Predictions of a model fitted to DFT:

At the ML-r2SCAN with HSE06 band edges level, Zn vacancy in BeCdZn2P4 (Pc) (in the growth that favours it most) (remark: further charges may be stable) shows an energy of defect formation with the Fermi level at the gap centre of 0.71 eV. At the ML-r2SCAN with HSE06 band edges level, a gallium-on-sulfur substitution in Tm2Cu2AgAsS7 (Pmn2_1) (growth conditions most conducive to defect formation) (remark: further charges may be stable) shows an energy of defect formation with the Fermi level at the gap centre of 3.44 eV. According to ML-r2SCAN with HSE06 band edges, sulfur at an interstitial site in Pb2MgMoO6 (Fm-3m) (growth conditions most conducive to defect formation) (remark: further charges may be stable) has an energy of defect formation with the Fermi level at the gap centre of 2.22 eV. According to an ML model of the study of a defect (r2SCAN+rVV10, against HSE06's band edges), an antimony-on-tin substitution in MgZnSn2As4 (I-4) (remark: further charges may be stable) has a defect formation energy (DFE) with EF at the center of the band gap, under defect-favoring growth conditions of 0.57 eV. At the ML-r2SCAN with HSE06 band edges level, the ytterbium self-interstitial in YbTa3O9 (Pnma) (growth conditions most conducive to defect formation) (remark: further charges may be stable) shows an energy of defect formation with the Fermi level at the gap centre of 0.42 eV. According to ML-r2SCAN+rVV10 with HSE06 band edges, P vacancy in Sr3Y2P4 (Pnma) (in the growth that favours it most) (remark: further charges may be stable) has an energy of defect formation with the Fermi level at the gap centre of 0.42 eV. According to an ML model of the study of a defect (r2SCAN, against HSE06's band edges), selenium at an interstitial site in Zn6Si2Sn4As3P9 (P-62c) (remark: further charges may be stable) has a defect formation energy (DFE) with EF at the center of the band gap, under defect-favoring growth conditions of 2.79 eV. At the ML model of the study of a defect (r2SCAN, against HSE06's band edges) level, hydrogen at an interstitial site in TaGaSe2O2 (P2_1/c) (remark: further charges may be stable) shows a defect formation energy (DFE) with EF at the center of the band gap, under defect-favoring growth conditions of 0.87 eV. According to an ML model of the study of a defect (r2SCAN+rVV10, against HSE06's band edges), chlorine at an interstitial site in AgIn3Sb2Te2 (P-4m2) (remark: further charges may be stable) has a defect formation energy (DFE) with EF at the center of the band gap, under defect-favoring growth conditions of 1.75 eV. At the ML-r2SCAN+rVV10 with HSE06 band edges level, a fluorine-on-sodium substitution in Na2PaBr6 (P4_2/mnm) (growth conditions most conducive to defect formation) (remark: further charges may be stable) shows an energy of defect formation with the Fermi level at the gap centre of 0.89 eV. According to ML-r2SCAN+rVV10 with HSE06 band edges, a vacant scandium site in ScInS2 (C2/c) (growth conditions most conducive to defect formation) (remark: further charges may be stable) has an energy of defect formation with the Fermi level at the gap centre of -0.15 eV. At the ML model of the study of a defect (r2SCAN+rVV10, against HSE06's band edges) level, a cobalt-on-aluminum substitution in Al4Sb3As (P-43m) (remark: further charges may be stable) shows a defect formation energy (DFE) with EF at the center of the band gap, under defect-favoring growth conditions of 1.87 eV.